Machine-learning estimates, not calculations

cubic CoSi(100)/rhombohedral Ba3Nb2O8(0001) stack / ML-predicted r2SCAN+rVV10 (remark: this method failed a lab check: work of separation) / work of separation: 0.42 J/m²
C15 LuIr2(111)/orthorhombic TlI(001) stack / ML-predicted r2SCAN+rVV10 (remark: this method failed a lab check: work of separation) / work of separation: 1.21 J/m²
rock salt-structured KCl(001)–Be(0001) interface / ML-predicted r2SCAN+rVV10 (remark: this method failed a lab check: a work of adhesion's change between two substrates) / work of separation: 0.31 J/m²
anti-ThCr2Si2-type La2BiO2(101)/cubic NbC(100) stack / ML-predicted r2SCAN+rVV10 / work of separation: 1.11 J/m²
Pnnm CuSe2(010) on R-3m AgScO2(0001) / ML-predicted r2SCAN+rVV10 (remark: this method failed a lab check: work of separation) / work of separation: 1.03 J/m²
rhombohedral PdCoO2(0001)/cubic V3Sb(110) stack / ML-predicted r2SCAN+rVV10 / work of separation: 5.91 J/m²
orthorhombic Rh2O3(100)/cubic Ar(100) stack / ML-predicted r2SCAN+rVV10 / work of separation: 0.3 J/m²
orthorhombic Ru2Si(010)/cubic SrF2(110) stack / ML-predicted r2SCAN+rVV10 (remark: this method failed a lab check: work of separation) / work of separation: 0.63 J/m²
I41/a CaWO4(001) on Cmcm Gd3NbO7(010) / ML-predicted r2SCAN+rVV10 / work of separation: 1.43 J/m²
kagome CoSn(0001)/cubic AuZn(100) stack / ML-predicted r2SCAN+rVV10 / work of separation: 3.02 J/m²
SiC(10−10) (4H type)–CuZn(110) interface / ML-predicted r2SCAN+rVV10 (remark: this method failed its lab check) / work of separation: 2.6 J/m²
tetragonal CuAl2(110)/trigonal ZrSe2(0001) stack / ML-predicted r2SCAN+rVV10 (remark: this method failed a lab check: work of separation) / work of separation: 0.64 J/m²